Estimates for ideal, clean interfaces

P6₃/mcm Hf₅Si₃(101̄0) on top of P6₃/mmc Ta₄AlC₃(0001) by ML-predicted r²SCAN+rVV10 -> work per unit area to separate the interface into two free surfaces 4.61 J/m²
Fd3̄m LiGa(100) on top of Pm3̄m TiTc(100) by ML-predicted r²SCAN+rVV10 -> work per unit area to separate the interface into two free surfaces 3.73 J/m²
I4/mcm Hf2Ge(112) on P6/mmm LaZn5(0001) by ML-predicted r²SCAN+rVV10 -> work per unit area to separate the interface into two free surfaces 3.55 J/m²
P6/mmm YB₂(112̄0) on top of P6̄m2 TaN(101̄1) by ML-predicted r²SCAN+rVV10 -> work per unit area to separate the interface into two free surfaces 4.19 J/m²
P4/mmm FePt(001) on F-43m ScNiBi(110) by ML-predicted r²SCAN+rVV10 (remark: this method failed a lab check: work of separation) -> work per unit area to separate the interface into two free surfaces 2.86 J/m²
R3̄m RbErS₂(0001) on top of Fd3̄m Si(111) by ML-predicted r²SCAN+rVV10 -> work per unit area to separate the interface into two free surfaces 0.42 J/m²
Fm3̄m ScSb(100) on top of C2/m Y₂Si₂O₇(010) by ML-predicted r²SCAN+rVV10 (remark: this method failed a lab check: work of separation) -> work per unit area to separate the interface into two free surfaces 1.19 J/m²
Pnma PdSi(011) on top of P6₃/mmc Os(0001) by ML-predicted r²SCAN+rVV10 -> work per unit area to separate the interface into two free surfaces 3.69 J/m²